MoGeF6 (P-31c) (at 300 K) was studied in ML-r2SCAN+U, where its frequency below which heat is carried (50%) equals 43.5 cm-1.
Within ML-DFT-r2SCAN, AlReSi (P2221) (absolute temperature 300 K) is found to have a frequency below which heat is carried (50%) of 77.3 cm-1.
CaAl2Si2O8 (P-3c1) (at 300 K) was studied in ML-DFT-r2SCAN, where its frequency below which heat is carried (50%) equals 89.4 cm-1.
BaO6TaV (P21) (absolute temperature 300 K) was studied in ML-r2SCAN+U, where its frequency below which heat is carried (50%) equals 48.2 cm-1.
O6SrTeTi (P-31c) (absolute temperature 300 K) was studied in ML-DFT-r2SCAN, where its frequency below which heat is carried (50%) equals 64.3 cm-1.
FrGeO5P (C2/c) (absolute temperature 300 K) was studied in ML-DFT-r2SCAN, where its frequency below which heat is carried (50%) equals 57.0 cm-1.
Within ML-DFT-r2SCAN, Al3Mo2O9S (P21/c) (absolute temperature 300 K) is found to have a frequency below which heat is carried (50%) of 72.7 cm-1.
Ag6MoO8Si (I41/amd) (absolute temperature 300 K) was studied in ML-DFT-r2SCAN, where its frequency below which heat is carried (50%) equals 34.8 cm-1.
Si2ON2 (Cmc21) (at 300 K) was studied in ML-DFT-r2SCAN, where its frequency below which heat is carried (50%) equals 121 cm-1.
Within ML-DFT-r2SCAN, N2O20Ta3Tb3Tm2 (Ama2) (absolute temperature 300 K) is found to have a frequency below which heat is carried (50%) of 47.5 cm-1.
Within ML-r2SCAN+rVV10, Sr5Se4Te (P-3c1) (at 300 K) is found to have a frequency below which heat is carried (50%) of 65.7 cm-1.
Within ML-r2SCAN+U, Ca2CoSi2O7 (P-421m) (at 300 K) is found to have a frequency below which heat is carried (50%) of 60.3 cm-1.